{"formula": "a-Ge₀.₁₈Si₀.₂₇Se₀.₂₂S₀.₃₃", "xc": "ML-r²SCAN+rVV10", "remark": "a learned potential made the glass", "average bond length [angstrom]": 2.294}
{"formula": "BiSn₆La₈Sb₁₁Se₁₅", "sg": "Cm", "xc": "ML-r²SCAN+rVV10", "figure of merit ρλ along the optimal transport axis [×10⁻¹⁶ Ω m²]": 46.8}
{"formula": "ordered LaSb₀.₅P₀.₅", "sg": "R3̄m", "xc": "ML-r²SCAN+rVV10", "CIE 1976 lightness": 63.7}
{"formula": "Ca6Pd5In", "sg": "Cmmm", "xc": "ML-DFT (r2SCAN)", "plasmonic figure of merit −ε′/ε″ at 633 nm": 1.52}
{"formula": "Au₂Pb₉Ru₂V₈Al₃", "sg": "C2/m", "xc": "ML-DFT (r2SCAN)", "ΔEf with SOC [eV atom⁻¹]": -0.07}
{"formula": "Ir₄Cu₂MnSc₂Zr₃", "sg": "P4/mmm", "xc": "ML-DFT (r2SCAN)", "elastic stiffness constant C33 [GPa]": 217}
{"formula": "strontium pyroniobate", "sg": "P1̄", "xc": "ML-r²SCAN shifted to the HSE06 gap", "estimated absorption onset energy minus bandgap [eV]": 0.100}
{"formula": "Ca3ZrTa2O9", "sg": "P-3m1", "xc": "ML-DFT (r2SCAN)", "reflectance at 650 nm [%]": 25.0}